Estimated by a model fitted to DFT

R-3m TlBiS2(0001)/P-42_1m BaS3(100)
functional: surrogate r2SCAN+rVV10
work of separation: 0.44 J m⁻²

I4/mmm La2BiO2(101)/Fm-3m K2S(110)
functional: surrogate r2SCAN+rVV10
remark: this method failed a lab check: work of separation
work of separation: 0.66 J m⁻²

Im-3m W(110)/Pnma LaScO3(100)
functional: surrogate r2SCAN+rVV10
remark: this method failed a lab check: work of separation
work of separation: 2.05 J m⁻²

P41212 TeO2(101) on R-3c GaBO3(10-11)
functional: surrogate r2SCAN+rVV10
work of separation: 0.76 J m⁻²

Fm-3m Cu(100)/P-31m PbSb2O6(10-11)
functional: surrogate r2SCAN+rVV10
remark: this method failed a lab check: work of separation
work of separation: 1.57 J m⁻²

P6/mmm ScB2(0001)/Pm-3m MgPd(100)
functional: surrogate r2SCAN+rVV10
work of separation: 3.86 J m⁻²

Fm-3m Fe3Si(111)/P4/nmm LaOF(101)
functional: surrogate r2SCAN+rVV10
remark: this method failed a lab check: work of separation
work of separation: 1.73 J m⁻²

R-3m Bi(01-12)/P6/mmm NbAu2(10-10)
functional: surrogate r2SCAN+rVV10
work of separation: 2.58 J m⁻²

I4/mcm Nb5Ge3(110)/Cmcm ZrSi(001)
functional: surrogate r2SCAN+rVV10
work of separation: 4.11 J m⁻²

Fm-3m ThSe(100) on R3m CsGeI3(11-20)
functional: surrogate r2SCAN+rVV10
remark: this method failed a lab check: work of separation
work of separation: 0.43 J m⁻²

Fd-3m HfMo2(100)/C2/m Ni3Sn4(20-1)
functional: surrogate r2SCAN+rVV10
work of separation: 3.8 J m⁻²

Fm-3m YN(100)/Fddd RuGa2(001)
functional: surrogate r2SCAN+rVV10
work of separation: 1.61 J m⁻²

Au(111) on Sn-ended CaSnO3(010) (orthorhombic perovskite structure)
functional: surrogate r2SCAN+rVV10
remark: this method failed a lab check: a work of adhesion's change between two substrates
work of separation: 1.12 J m⁻²

Fm-3m Al(110)/Fm-3m Ca(100)
functional: surrogate r2SCAN+rVV10
work of separation: 1.84 J m⁻²

R-3m PtCoO2(0001) on Pa-3 PdAs2(110)
functional: surrogate r2SCAN+rVV10
work of separation: 3.98 J m⁻²

Pm-3n Nb3Sn(110)/Pm-3m NbRh3(110)
functional: surrogate r2SCAN+rVV10
work of separation: 6.06 J m⁻²

Fm-3m K2PtCl6(111) on R-3m KYS2(0001)
functional: surrogate r2SCAN+rVV10
work of separation: 0.43 J m⁻²

P6_222 NbSi2(10-11)/Pnma ZrGe(001)
functional: surrogate r2SCAN+rVV10
work of separation: 2.68 J m⁻²

Pmmn Cu3Sn(001) on I4/mcm Co2B(101)
functional: surrogate r2SCAN+rVV10
work of separation: 2.89 J m⁻²

I4/mcm Ta2Si(101)/P-42_1m BaTe3(101)
functional: surrogate r2SCAN+rVV10
remark: this method failed a lab check: work of separation
work of separation: 1.98 J m⁻²

Fd-3m NdMg2(110)/Pnma Pt2Ge3(100)
functional: surrogate r2SCAN+rVV10
work of separation: 2.99 J m⁻²

Fm-3m Co2MnAl(110) on P63/mmc Zn(0001)
functional: surrogate r2SCAN+rVV10
work of separation: 2.57 J m⁻²

Fm-3m CaF2(111) on P-3m1 SrMg2As2(0001)
functional: surrogate r2SCAN+rVV10
work of separation: 0.51 J m⁻²

P4/nmm LaOCl(001) on Fm-3m GeTe(100)
functional: surrogate r2SCAN+rVV10
work of separation: 0.47 J m⁻²